Surrogate-model predictions

Task: estimate the surrogate r²SCAN+rVV10 result for full-Heusler Co2FeAl(100) on a rhombohedral Pt2Te3(0001) substrate.
Answer: work of separation 1.9 J/m^2

Q: What does surrogate r²SCAN+rVV10 give for rhombohedral HgIn(10-14) on a rhombohedral RbHoO2(10-14) substrate (remark: this method failed a lab check: work of separation)?
A: The work of separation is 0.7 J/m^2.

Q: What does surrogate r²SCAN+rVV10 give for orthorhombic NiSi(001) on a chalcopyrite CaGeN2(110) substrate (remark: this method failed a lab check: work of separation)?
A: The work of separation is 2.4 J/m^2.

Task: estimate the surrogate r²SCAN+rVV10 result for low-BaSi2O5(100) on a hexagonal ZnS(0001)A substrate.
Answer: work of separation 0.2 J/m^2

Q: What does surrogate r²SCAN+rVV10 give for TiAl3-type NbGa3(001) on a cubic Laves phase ZrW2(100) substrate?
A: The work of separation is 4.6 J/m^2.

Task: estimate the surrogate r²SCAN+rVV10 result for 4H SiC(10-10) on P63/mmc BaNiO3(11-20).
Answer: work of separation 2.9 J/m^2

Q: What does surrogate r²SCAN+rVV10 give for face-centered cubic Pb(100) on a β-TeO3(01-12) substrate (remark: this method failed a lab check: work of separation)?
A: The work of separation is 2.6 J/m^2.

Q: What does surrogate r²SCAN+rVV10 give for trigonal SrMg2As2(0001) on a cubic AlP(111)B substrate?
A: The work of separation is 0.7 J/m^2.

Q: What does surrogate r²SCAN+rVV10 give for the AgMg(110)–Pt-terminated delafossite-structured PtCoO2(0001) interface (remark: this method has passed no lab check, and failed one on pairs that react)?
A: The work of separation is 4.3 J/m^2.

Task: estimate the surrogate r²SCAN+rVV10 result for orthorhombic NbB(010) on a body-centered cubic Mo(110) substrate.
Answer: work of separation 4.9 J/m^2

Q: What does surrogate r²SCAN+rVV10 give for NaCl-type NdTe(100) on a scheelite HfGeO4(001) substrate (remark: this method failed a lab check: work of separation)?
A: The work of separation is 1.2 J/m^2.

Q: What does surrogate r²SCAN+rVV10 give for cubic SrTl(110) on a cubic BAs(110) substrate (remark: this method failed a lab check: work of separation)?
A: The work of separation is 1.4 J/m^2.